Surrogate-model predictions

## cubic Y$_2$O$_3$ in Ia-3, $\mathrm{Zn_{Y}}$-$\mathrm{Zn_{Y}}$ complex
ML-HSE results
binding energy for Fermi level in the middle of the gap (positive = bound): 0.08 eV

## monoclinic HfO2 in P21/c, Fe on Hf's site next to interstitial F
ML-HSE results
binding energy for $\mathrm{Fe_{Hf}}$[1−] + $\mathrm{F_{i}}$[1−] -> ($\mathrm{Fe_{Hf}}$-$\mathrm{F_{i}}$)[2−] (positive = bound): -0.05 eV

## zinc blende GaSb in F-43m, $\mathrm{Cl_{Sb}}$-$\mathrm{Sn_{Ga}}$ complex
estimated HSE results
binding energy for neutral pair from neutral constituents (positive = bound): 0.66 eV

## 2H-WS2 in P63/mmc, N on S's site next to interstitial K
surrogate HSE results
binding energy for Fermi level at the valence band maximum (positive = bound): 0.53 eV